About these data: all values are estimated by a machine-learned model of the named method and are neither calculated nor measured. Some random noise has been added.

Property: pair binding energy for neutral defects (energy released on pairing); system: the cobalt–selenium complex (Co_{Ge}–Se_{Si}) in zinc-blende Si0.5Ge0.5 (an ordered alloy); estimated DFT-HSE06 value: 2.4 eV.
Checked the estimated DFT-HSE06 E_bind (neutral defects, isolated defects minus complex) for Fe on C's site next to interstitial Mn in C (Fd-3m) and got about 4.9 eV.
The estimated DFT-HSE06 result for the complex binding energy (energy released on pairing) for neutral defects of the V(O)-Al(N) complex in sinoite (disilicon dinitride oxide) is 2.20 eV.
The short answer is that the estimated DFT-HSE06 pair binding energy (> 0 is attractive) for neutral defects for interstitial Cr next to interstitial Al in silicon-I is 1.1 eV.
Turning to CuAu(101) on C54-type TiSi2(111) with B at 0.60 monolayer coverage between them (remark: not checked against measurements), the estimated DFT-r2SCAN relaxed work of adhesion amounts to about 1.7 J m-2.
In this work, the segregation energy per dopant atom for the Be-on-Ge substitution at an interface site in the NbN (rock salt)/Ge(001) stack (remark: an idealized interface) at the estimated DFT-r2SCAN level is -0.9 eV.
Q: What is the estimated DFT-HSE06 binding energy (positive if they attract) (between neutral defects) for the sodium–vacancy complex (Naᵢ–V_Ge) in zinc-blende Si₀.₅Ge₀.₅ (ordered alloy)? A: about 1.0 eV.
